Rough figures, taken from calculations and perturbed at random.

The solute segregation energy ΔE_seg referenced to a bulk-like site in Si obtained with approximate HSE06 hybrid DFT for GaP on Si(001) with N incorporated on Si sites at the interface (1.69×10¹⁴ per cm²) (remark: another sort of site lies lower) is about -0.5 eV.
Using approximate r2SCAN meta-GGA, we find that the solute segregation energy ΔE_seg referenced to a bulk-like site in Ge for GaAs on Ge(001) with Se incorporated on Ge sites at the interface (1.55×10¹⁴ per cm²) is about -0.4 eV.
In the approximate HSE06 hybrid DFT description of an interstitial copper atom at the interface of AlN grown on (0001)-oriented GaN (2.85×10¹⁴ per cm²), the ΔE_seg (AlN bulk → interface) is about -0.6 eV.
Evaluating the solute segregation energy ΔE_seg referenced to a bulk-like site in Ge for the Ge/Si(110) heterojunction with P on an interfacial Ge or Si site (0.8×10¹⁴ per cm²) with approximate r2SCAN meta-GGA gives about 0.00 eV.
As for iron incorporated on aluminum, gallium or indium sites at the interface between In₀.₅Al₀.₅As and the In₀.₅Ga₀.₅As(001) substrate (1.44×10¹⁴ per cm²), the ΔE_seg (In₀.₅Ga₀.₅As bulk → interface) with approximate r2SCAN meta-GGA comes out at 0.1 eV.
The approximate r2SCAN meta-GGA ΔE_seg (Al₀.₅Ga₀.₅As bulk → interface) for the P-on-As substitutional defect at the interface of Al₀.₅Ga₀.₅As on (001)-oriented GaAs (0.78×10¹⁴ per cm²) is 0.09 eV.
For the Bi-on-N substitutional defect at the interface of In₀.₂₅Ga₀.₇₅N on (0001)-oriented GaN (2.85×10¹⁴ per cm²), approximate r2SCAN meta-GGA gives the ΔE_seg (GaN bulk → interface) as about -0.72 eV.
The value we adopt for the approximate HSE06 hybrid DFT solute segregation energy ΔE_seg referenced to a bulk-like site in Si of interstitial hydrogen at the interface of germanium grown on (111)-oriented silicon (1.95×10¹⁴ per cm²) is about -0.01 eV.
Based on approximate HSE06 hybrid DFT, the ΔE_seg (In₀.₅Al₀.₅As bulk → interface) for N replacing As or P at the interface of In₀.₅Al₀.₅As grown on InP(001) (1.43×10¹⁴ per cm²) is estimated at about 0.21 eV.
Evaluating the solute segregation energy ΔE_seg referenced to a bulk-like site in Si for the Si₀.₅Ge₀.₅/Si(001) interface containing Li interstitials (1.69×10¹⁴ per cm²) (remark: the alloy is an ordered stand-in) with approximate HSE06 hybrid DFT gives -0.1 eV.
Density functional theory with approximate r2SCAN meta-GGA puts the ΔE_seg (GaAs bulk → interface) for Si replacing Ga or In at the interface of In₀.₂₅Ga₀.₇₅As grown on GaAs(001) (0.78×10¹⁴ per cm²) at about 0.0 eV.
Note that the approximate r2SCAN meta-GGA ΔE_seg (AlAs bulk → interface) for B in place of Al or Ga at the interface of AlAs on GaAs(001) (1.56×10¹⁴ per cm²) is -0.10 eV.
Q: What is the approximate r2SCAN meta-GGA solute segregation energy ΔE_seg referenced to a bulk-like site in Si for the Si/Si₀.₇₅Ge₀.₂₅(001) heterostructure with Ga replacing an interfacial Ge or Si atom (0.83×10¹⁴ per cm²) (remark: the alloy is an ordered stand-in)? A: -0.07 eV.
The table lists the approximate r2SCAN meta-GGA ΔE_seg (In₀.₅Ga₀.₅P bulk → interface) for Si in place of Ga or In at the interface of In0.5Ga0.5P on GaAs(001) (0.78×10¹⁴ per cm²) as about 0.1 eV.
Note that the approximate r2SCAN meta-GGA ΔE_seg (In₀.₅Ga₀.₅As bulk → interface) for Sn in place of Al, Ga or In at the interface of In0.5Al0.5As on In0.5Ga0.5As(001) (0.72×10¹⁴ per cm²) is about 0.13 eV.
[approximate r2SCAN meta-GGA] The ΔE_seg (GaAs bulk → interface) for the S-on-As substitutional defect at the interface of Al₀.₅Ga₀.₅As on (001)-oriented GaAs (0.78×10¹⁴ per cm²) is about -0.16 eV.
With exchange and correlation described by approximate r2SCAN meta-GGA, the solute segregation energy ΔE_seg referenced to a bulk-like site in Si for Be in place of Ge or Si at the interface of Si0.5Ge0.5 on Si(111) (0.65×10¹⁴ per cm²) (remark: the alloy is an ordered stand-in) is -0.50 eV.
